Properties predicted by machine learning for materials that may not exist (not simulated directly).

the amorphous SiO2/HfO2 interface modified by an oxide layer of 75 at.% Pa and 25 at.% U on a cation basis was studied in ML-r2SCAN (remark: a learned potential made the glass; this method failed a lab check; the HfO2 is largely crystalline), where its threshold shift equals -0.25 V.